AlIrLaTi (R3m)
functional: ML-r²SCAN
interband contribution to ε2 at 1.5 eV: 25.9

GaNbO6Sr2 (P2_1/c)
functional: ML-r2SCAN + spin-orbit coupling
SOC-induced conduction-band spin splitting: 0.0 meV